crystal; method; remark; electron barrier [eV]
VN(100) (Fm-3m)/KN3(112) (I4/mcm) interface; ML-r²SCAN+rVV10 with HSE06 band edges; this method failed a lab check; 2.2
a-AlO0.33N0.78/InAs interface; ML-r²SCAN with hybrid band edges; "a learned potential made the glass; this method failed a lab check"; 2.6